Crystal, Symmetry, Functional, m_h [m_0]
Ba6Sb3As, "P2_1/c, monoclinic", ML-r²SCAN+rVV10, 3.15
CuY2B4O10, "P2_1/c, monoclinic", ML-r²SCAN, 18.1
Ti4Zr4MgBa7O24, "I4/m, tetragonal", ML-r²SCAN, 2.49
Ca2VP3O11, "P2_1/c, monoclinic", ML-r²SCAN+U, 18.1